Estimated by a model fitted to DFT

At the surrogate HSE06 level, the first-neighbour pair formed by a single N atom replacing Si and a single P atom replacing C in 4H-SiC (P63mc) shows a binding energy for E_F pinned at the valence band's top of 0.48 eV.

At the ML-estimated HSE06 level, interstitial Cu beside Be substituting for Si in zircon (ZrSiO4) shows a binding energy at E_F = the valence band's top of 0.58 eV.

At the ML-estimated HSE06 level, Sc on Si's site next to Ta on Hf's site in hafnon, HfSiO4 shows an energy released by the reaction Sc_Si(+1) + Ta_Hf(+1) → Sc_Si–Ta_Hf(+2) of 0.07 eV.

At the ML-HSE06 level, a nearest-neighbor pair of a F_i interstitial and Si replacing a N atom in wurtzite GaN (P63mc) shows a binding energy of the -1 complex of 0.77 eV.

According to ML-predicted HSE06, Na occupying one Zn site and the Na interstitial on neighbouring sites in wurtzite ZnO has a neutral complex dissociation energy of 3.27 eV.

According to ML-estimated HSE06, an interstitial Cr atom with H at an interstitial site as its nearest neighbour in m-HfO2 has a binding energy of the +3 complex of -0.22 eV.

According to ML-HSE06, Zn at a site normally held by O with Zn occupying one O site as its nearest neighbour in InGaZnO4 (P2/m) (an ordered alloy) has a fixed-charge binding energy for Zn_O(0) + Zn_O(0) → Zn_O–Zn_O(0) of 2.49 eV.

According to surrogate HSE06, the Al_Hf substitutional defect and the O vacancy side by side in Hf0.5Zr0.5O2 in hafnia's polar orthorhombic form, with Hf and Zr in alternate (001) planes has a binding energy for all-neutral constituents of 3.54 eV.